Surrogate-model predictions

[ML-predicted r²SCAN+rVV10] TbHg(111) (Pm-3m)/YRh2(111) (Fd-3m) junction: W_sep = 3.89 J m⁻²
[ML-predicted r²SCAN+rVV10] SrTl(111) (Pm-3m)/scandium antimonide (100) (Fm-3m) junction: W_sep = 1.07 J m⁻²
[ML-predicted r²SCAN+rVV10] tantalum monoboride (010) (Cmcm)/molybdenum disulfide (0001) (P63/mmc) junction (remark: this method failed a lab check: work of separation): W_sep = 1.92 J m⁻²
[ML-predicted r²SCAN+rVV10] zinc metastannate (11-20) (R3c)/antimony trisulfide (100) (Pnma) junction: W_sep = 0.48 J m⁻²
[ML-predicted r²SCAN+rVV10] Pd7Se4(010) (P21212)/silver(100) (Fm-3m) junction: W_sep = 2 J m⁻²
[ML-predicted r²SCAN+rVV10] scandium monosilicide (001) (Cmcm)/platinum diselenide (0001) (P-3m1) junction: W_sep = 0.96 J m⁻²
[ML-predicted r²SCAN+rVV10] I-42d CuAlSe2(110) on Pm-3m PbTiO3(110): W_sep = 1.63 J m⁻²
[ML-predicted r²SCAN+rVV10] C2/m TaAs2(20-1) on I4/mmm TaNi2(001): W_sep = 3.17 J m⁻²